ML-r²SCAN+rVV10 gives a film of cubic CuI(100) on tetragonal Pb2ZrTiO6(110) [perovskite (100)] (remark: this method failed a lab check) a work of separation of 0.6 J m-2.